- a-Si₀.₆₃Al₀.₃₇O₁.₀₄₄N₀.₅₁₄: ML-r2SCAN+rVV10 (remark: a learned potential made the glass) density 2.8 g/cm³
- a-Ge₁₇Al₃₁Se₃₁Te₂₁: ML-r2SCAN+rVV10 (remark: a learned potential made the glass) density 4.4 g/cm³
- a-Sb₈P₆Te₈₃S₃: ML-r2SCAN+rVV10 (remark: a learned potential made the glass) density 5.6 g/cm³
- W₄₉Zr₃₀Co₂₁ amorphous alloy: ML-r²SCAN (remark: a learned potential made the glass) density 12.8 g/cm³
- Fe₈₂Ta₁₃Zr₅ amorphous alloy: ML-r²SCAN (remark: a learned potential made the glass) density 9.3 g/cm³
- amorphous 38.9HfO₂-35.4SrO-14.3Al₂O₃-11.4ZrO₂ (mol%): ML-r2SCAN+rVV10 (remark: a learned potential made the glass) density 5.9 g/cm³
- amorphous 31.6Ta₂O₅-38.2BaO-15.8SiO₂-14.5GeO₂ (mol%): ML-r2SCAN+rVV10 (remark: a learned potential made the glass) density 6.2 g/cm³
- amorphous Ti69B20Mo11: ML-r²SCAN (remark: a learned potential made the glass) density 5.2 g/cm³
- a-Si₂₁Ge₁₄Se₄₇Te₁₈: ML-r2SCAN+rVV10 (remark: a learned potential made the glass) density 3.9 g/cm³
- amorphous 67.1TiO₂-19.8Nb₂O₅-13.2WO₃ (mol%): ML-r2SCAN+rVV10 (remark: a learned potential made the glass) density 4.4 g/cm³
- amorphous 67.7SiO₂-19GeO₂-5.8Al₂O₃-7.4CaO (mol%): ML-r2SCAN+rVV10 (remark: a learned potential made the glass) density 2.6 g/cm³
- a-Si₀.₄₅Al₀.₃₃Zr₀.₂₂O₁.₀₇₆N₀.₅₀₆: ML-r2SCAN+rVV10 (remark: a learned potential made the glass) density 3.5 g/cm³
- Co₂₆Fe₃₂Ta₂₀Hf₂₂ amorphous alloy: ML-r²SCAN (remark: a learned potential made the glass) density 12.3 g/cm³
- a-Ge₁₉P₈₁: ML-r2SCAN+rVV10 (remark: a learned potential made the glass) density 3.0 g/cm³
- amorphous 41.7In₂O₃·48.5ZnO·9.8Ga₂O₃: ML-r2SCAN+rVV10 (remark: a learned potential made the glass) density 6.4 g/cm³
- amorphous 73.4MgO-13.9Al₂O₃-12.7In₂O₃ (mol%): ML-r2SCAN+rVV10 (remark: a learned potential made the glass) density 4.0 g/cm³
- amorphous As48Ti16Sn7La29: ML-r2SCAN+rVV10 (remark: a learned potential made the glass) density 5.9 g/cm³
- amorphous 54HfO₂-38SnO₂-8GeO₂ (mol%): ML-r2SCAN+rVV10 (remark: a learned potential made the glass) density 7.9 g/cm³
- amorphous 82TiO₂-18MgO (mol%): ML-r2SCAN+rVV10 (remark: a learned potential made the glass) density 3.8 g/cm³
- amorphous 65.1PbO-14.3Bi₂O₃-20.6BaO (mol%): ML-r2SCAN+rVV10 (remark: a learned potential made the glass) density 7.6 g/cm³
- amorphous 47.6HfO₂-22La₂O₃-17.1WO₃-13.4TeO₂ (mol%): ML-r2SCAN+rVV10 (remark: a learned potential made the glass) density 7.2 g/cm³
- amorphous 57.6TiO₂-37.7HfO₂-4.7Al₂O₃ (mol%): ML-r2SCAN+rVV10 (remark: a learned potential made the glass) density 6.0 g/cm³
- Fe₄₆Zr₂₉B₁₄Y₁₁ amorphous alloy: ML-r²SCAN (remark: a learned potential made the glass) density 6.5 g/cm³
- amorphous Al23As8Se56Te13: ML-r2SCAN+rVV10 (remark: a learned potential made the glass) density 4.3 g/cm³
- amorphous 62.1HfO₂-30.3Ta₂O₅-7.6Al₂O₃ (mol%): ML-r2SCAN+rVV10 (remark: a learned potential made the glass) density 8.1 g/cm³
- amorphous 74.2WO₃-25.8Nb₂O₅ (mol%): ML-r2SCAN+rVV10 (remark: a learned potential made the glass) density 4.7 g/cm³
- a-B₂₉Ga₁₀Se₆₁: ML-r2SCAN+rVV10 (remark: a learned potential made the glass) density 3.9 g/cm³
- a-Ga₄₄In₂₂Se₃₄: ML-r2SCAN+rVV10 (remark: a learned potential made the glass) density 5.5 g/cm³
- amorphous 87HfO₂·10TiO₂·3SiO₂: ML-r2SCAN+rVV10 (remark: a learned potential made the glass) density 8.8 g/cm³
- amorphous La75Al20Si5 oxynitride with 18% N: ML-r2SCAN+rVV10 (remark: a learned potential made the glass) density 5.7 g/cm³
- a-Nb₄₉B₄₀Ta₁₁: ML-r²SCAN (remark: a learned potential made the glass) density 8.6 g/cm³
- amorphous 43HfO₂-39BaO-18ZrO₂ (mol%): ML-r2SCAN+rVV10 (remark: a learned potential made the glass) density 6.8 g/cm³